Estimates for ideal, clean interfaces

ML-r²SCAN+rVV10 predicts that face-centered cubic Rh(110) covered by hexagonal NbB2(10-11) has an ideal work of separation of 4.32 J m-2.
ML-r²SCAN+rVV10 predicts that CsCl-type TbMg(100) covered by cubic TaN(100) has an ideal work of separation of 2.54 J m-2.
ML-r²SCAN+rVV10 gives I4/mmm Pa(110) on Fd-3m ZrW2(110) an ideal work of separation of 4.49 J m-2.
ML-r²SCAN+rVV10 predicts that monoclinic ScNbO4(010) covered by hexagonal TaB2(0001) (remark: this method failed a lab check: work of separation) has an ideal work of separation of 1.97 J m-2.
ML-r²SCAN+rVV10 gives tetragonal LaCuOSe(101) covered by CsCl-type VTc(110) (remark: this method failed a lab check: work of separation) an ideal work of separation of 2.04 J m-2.
ML-r²SCAN+rVV10 gives orthorhombic Ca3VN3(001) covered by β-Co(111) (remark: this method failed a lab check: work of separation) an ideal work of separation of 1.92 J m-2.
ML-r²SCAN+rVV10 gives TiN(001) on B-terminated W2B(001) (remark: this method has passed no lab check, and failed one on pairs that react) an ideal work of separation of 2.18 J m-2.
ML-r²SCAN+rVV10 gives tetragonal Ga2AsP(001) [zincblende (100)] covered by hexagonal Ta3AlC2(0001) (remark: this method failed a lab check: work of separation) an ideal work of separation of 2.87 J m-2.
ML-r²SCAN+rVV10 predicts that tetragonal Ag2BaGeS4(110) covered by orthorhombic SrSi6N8(010) has an ideal work of separation of 1.14 J m-2.
ML-r²SCAN+rVV10 predicts that tetragonal AgInS2(110) covered by orthorhombic ScGe(010) (remark: this method failed a lab check: work of separation) has an ideal work of separation of 1.47 J m-2.
ML-r²SCAN+rVV10 gives orthorhombic Sc2Te3(001) covered by hexagonal NiAs(10-10) (remark: this method failed a lab check: work of separation) an ideal work of separation of 0.52 J m-2.
ML-r²SCAN+rVV10 predicts that rhombohedral Bi2Se3(0001) covered by monoclinic XeF3(10-1) has an ideal work of separation of 0.15 J m-2.